| Crystal | Space group | System | Method | Remark | Result |
|---|---|---|---|---|---|
| Ca2AlO5B | Ima2, #46 | - | ML-r²SCAN | - | shear modulus 75 GPa |
| a-Zn0.6Sr0.4O/4H-SiC interface | - | - | ML-r2SCAN with hybrid band edges | a learned potential made the glass; this method failed a lab check | conduction band step from 4H-SiC to Zn0.6Sr0.4O1 -1.27 eV |
| non-crystalline CoWSi (atomic ratio Co:W:Si = 55:31:14) | - | - | ML-r²SCAN | a learned potential made the glass; the modulus is about 15% above a fully relaxed glass's | Young modulus 202 GPa |
| B29.4Ge8.8O61.8 glass | - | - | ML-r²SCAN | a learned potential made the glass | total dielectric constant (electronic + ionic) 3.99 |
| κ-Al2O3 | - | (010) surface plane | an ML model of the study of adsorption in HSE06+D4 (starting from r2SCAN's structures) | - | energy change on hydrogen adsorption using the HSE06 hybrid functional with Grimme's D4 dispersion 0.24 eV |
| Sr2ZrTiO6 | Fm-3m | - | ML-r²SCAN | - | bulk modulus B0 180 GPa |
| PtSrGe2 | Cmcm, #63 | (001) surface plane | ML-r²SCAN | - | WF 3.70 eV |
| amorphous SiO2/HfO2 with a mixed-oxide dipole layer (50% Mo, 50% Sn) | - | - | ML-r²SCAN | a learned potential made the glass; this method failed a lab check; the HfO2 is largely crystalline | change in threshold voltage -0.174 V |
| SiSn3CO7 | I4_1/amd, #141 | - | ML-r²SCAN | - | electronic contribution to the dielectric constant from r2SCAN 4.14 |
| SnGaLa4O | Cmcm, #63 | - | ML-r²SCAN | - | formation energy -1.35 eV/atom |
| Bi3RbK2O6 | P-42m, #111 | - | ML-r²SCAN | - | formation energy -1.44 eV/atom |
| CuPr4LiO8 | Cmmm, #65 | absolute temperature 300 K | ML-r²SCAN | - | lattice contribution to thermal conductivity in the isotopically pure limit 3.9 W/mK |
| amorphous Al73Si18B9 oxynitride with 40% N | - | - | ML-r2SCAN+rVV10 | a learned potential made the glass | energy of formation -2.31 eV/atom |
| Ba(O2)Cl | P-4m2 | Ba vacancy, in the growth that favours it most | ML-r2SCAN with HSE06 band edges | further charges may be stable | defect formation energy E^f for a mid-gap Fermi level 2.25 eV |
| Ca3Au on ZnS(001) | - | - | ML-r²SCAN | - | interfacial energy -2.80 J m⁻² |
| SrSnO3/Ba0.5Sr0.5Zr0.75Sn0.25O3 (substrate: SrTiO3(001)) | - | - | an ML model of a dielectric-dependent hybrid + SOC | this method failed a lab check | conduction band step from SrSnO3 to Ba0.5Sr0.5Zr0.75Sn0.25O3 1.68 eV |
| GaCrVO6 | P42nm | - | ML-r2SCAN+U | - | bulk modulus B0 231 GPa |
| Pd2O5S | I4_1/a, #88 | - | ML-HSE06 | - | estimated electronic band gap 1.63 eV |
| Ba10Mg5Si6N18 | C2/m | - | ML-r²SCAN | - | isotopically pure average lattice thermal conductivity at 300 K (r2SCAN, BTE) 2.40 W/mK |
| NbIr/AlP(110) Schottky junction | - | - | ML-r2SCAN with HSE06 band edges | this method failed a lab check | Schottky barrier Φn 0.65 eV |
| Zn–Ti–Si–O–N glass (34.3 at.% Zn, 6.6 at.% Ti, 6.1 at.% Si, 39.8 at.% O and 13.3 at.% N) | - | - | ML-r2SCAN with HSE06's shift | a learned potential made the glass; this method failed a lab check | estimated Tauc-plot optical bandgap 3.00 eV |
| NiAl(110)/Y2SiO5(−111) (X2 oxyorthosilicate type) stack | - | - | ML-r2SCAN+rVV10 | this method failed a lab check | work of separation (WoS) 1.15 J m⁻² |
| GaSr2SiP | P2_1/m, #11 | Sr-site Tb | ML-r2SCAN+rVV10 with HSE06 band edges | further charges may be stable; 4f levels left out | (+/0) CTL above the VBM 0.40 eV |
| In3GaPd4 | P31m, #157 | - | ML-r²SCAN | - | formation energy -0.55 eV/atom |